These calculated values have been blurred a little, so none is exact

Calculations on Mn_W with a neighbouring V_W in W in Im-3m (bcc) with approximate r2SCAN yield a migration barrier (in all three dimensions) of 1.88 eV.
With approximate r2SCAN, we obtain for mobile interstitial Ru in charge state +1 in Al2O3 in C2/m (θ-phase, unpaired electrons: 1) a long-range migration barrier (along [0 1 0]) of 0.13 eV.
With approximate r2SCAN, we obtain for interstitial sodium diffusion in Y2O3 in Ia-3 (bixbyite, charge +1) a migration barrier (in all three dimensions) of 1.45 eV.
With approximate r2SCAN, we obtain for interstitially diffusing Au, q = +3 in rhombohedral LiTaO3 a migration barrier (in all three dimensions) of 2.05 eV.
Calculations on Ni atom at an interstitial site, q = 0 in zinc-blende AlAs with approximate r2SCAN yield a migration barrier (in all three dimensions) of 0.63 eV.
Calculations on substitutional Mg on the Co sublattice diffusing with a Co vacancy in hcp Co with approximate r2SCAN yield a migration energy (in all three dimensions) of 0.77 eV.
Calculations on interstitial Li diffusion in ZrO2 in P21/c (monoclinic, charge +1) with approximate HSE06 yield a rate-limiting migration barrier (within the (1 0 0) plane) of 1.34 eV.
Calculations on vacancy-mediated hafnium diffusion in GeO2 in P42/mnm (rutile, on Ge's site, paired with a vacancy of Ge, charge -4) with approximate HSE06 yield a kinetic barrier to long-range diffusion (along [1 1 0]) of 3.13 eV.
With approximate r2SCAN, we obtain for interstitially diffusing Co, q = 0 in Si2N2O in Cmc21 (orthorhombic, unpaired electrons: 1) a migration energy (along [0 0 1]) of 0.37 eV.
With approximate r2SCAN, we obtain for indium hopping via vacancies in YOF in R-3m (rhombohedral, on Y's site, paired with a vacancy of Y, charge -3) a migration barrier (within the (0 0 1) plane) of 3 eV.
With approximate r2SCAN, we obtain for Li(i) in the +1 charge state in ZnTe in F-43m (zinc-blende) a rate-limiting migration barrier (in all three dimensions) of 0.78 eV.
Calculations on interstitially diffusing Pd carrying total charge 0 in 3C-SiC with approximate r2SCAN yield an energy barrier for diffusion (excluding formation) (in all three dimensions) of 1.73 eV.
With approximate r2SCAN, we obtain for the Na interstitial [+1] in zinc-blende GaAs an energy barrier for diffusion (excluding formation) (in all three dimensions) of 1.26 eV.
Calculations on mobile interstitial Si in charge state 0 in SnO (tetragonal) with approximate HSE06 (remark: In r2SCAN a form with the displaced host atom further from the guest, or the host further rearranged, lies up to 0.2 eV below the lowest compact form; In r2SCAN, at the lowest form, the triplet lies only +0.07 eV from the closed shell before it relaxes, and no path was calculated in it) yield a long-range migration barrier (within the (0 0 1) plane) of 1.84 eV.
With approximate r2SCAN, we obtain for Ta atom at an interstitial site in charge state 0 in WS2 in P63/mmc (bulk 2H, unpaired electrons: 5) (remark: If the spin changes on the way, to 1 unpaired electrons, the barrier in r2SCAN could be as low as 1.19 eV; If the spin changes on the way, to 1 unpaired electrons, the barrier in HSE06 could be as low as 1.63 eV; If the spin changes on the way, to 3 unpaired electrons, the barrier in r2SCAN could be as low as 1.25 eV; If the spin changes on the way, to 3 unpaired electrons, the barrier in HSE06 could be as low as 1.65 eV) a hopping barrier for long-range diffusion (within the (0 0 1) plane) of 2.02 eV.
With approximate r2SCAN, we obtain for the Al_Ti–V_Ti complex in charge state -5 in TiO2 in I41/amd (anatase) (remark: The guest and the vacancy have formal charges of one sign, so they may repel, and be kept together only by the definition) an activation energy for migration (within the (1 0 -1) plane) of 2.17 eV.
With approximate r2SCAN, we obtain for Ag-site Al with an adjacent Ag vacancy in Ag (fcc) a migration enthalpy (in all three dimensions) of 0.75 eV.